Estimates from a network trained on simulations for materials that may not exist.

Compound; Space group; Case; Theory; Result
CsCaWReO₈; P3m1; -; ML-r²SCAN; effective mass of holes 8.5 m_e
Li3AuO3; P42/mnm; -; ML-r²SCAN; effective mass of holes 2.81 m_e
In₅AsP₄; I-4; -; ML-r²SCAN+rVV10; effective mass of holes 0.49 m_e
LiP₃Se₆; C2; -; ML-r²SCAN+rVV10; effective mass of holes 1.06 m_e
BaSrMgSb₂; Pm; -; ML-r²SCAN+rVV10; effective mass of holes 0.45 m_e
Sn₅(BF₄)F₉; P2₁/c; -; ML-r²SCAN+rVV10; effective mass of holes 6.5 m_e
LuP₂O₇; C2/c; -; ML-r²SCAN+U; effective mass of holes 8.4 m_e
SrCd2Ge3O9; P-1; -; ML-r²SCAN; effective mass of holes 5.4 m_e
Cu2GaBS4; I-4; -; ML-r²SCAN; effective mass of holes 1.17 m_e
BeAlVO₄; Pnma; -; ML-r²SCAN+U; effective mass of holes 6.0 m_e
Mg₇Al₈ZnAg₈Se₂₄; C2/c; carriers: holes; ML-HSE06 with spin-orbit coupling where it matters, averaged at 300 K, over all directions; ⟨mh*⟩ (HSE06) 1.56 m_e
KSmS2; R-3m; -; ML-r²SCAN+rVV10; effective mass of holes 0.97 m_e
Ac₂I₃Cl₃; P-6; -; ML-r²SCAN+rVV10; effective mass of holes 1.88 m_e
C18H13N3; P-1; -; ML-r²SCAN+rVV10; effective mass of holes 6.8 m_e
Rb₂Y₂NpTe₆; C2/m; -; ML-r²SCAN+rVV10; effective mass of holes 1.40 m_e
Rb₂NpBr₄Cl₂; C2/m; -; ML-r²SCAN+rVV10; effective mass of holes 7.0 m_e